Q: What does ML-r2SCAN meta-GGA give for Re-doped Pt at 400 K?
A: The grain boundary segregation free energy is -0.03 eV.

Task: estimate the ML-r2SCAN meta-GGA result for crystalline AlTc in contact with amorphous Al2O3, interfacial oxygen 7 nm⁻² (remark: a learned potential made the glass).
Answer: work of separation with slabs frozen at the interface geometry 2.46 J m-2

Task: estimate the ML-r2SCAN meta-GGA result for Pd9In2Sn (P4/mmm, #123).
Answer: compression modulus 162 GPa

Task: estimate the ML-r2SCAN meta-GGA result for MoWO6 (P1).
Answer: high-frequency dielectric constant 5.35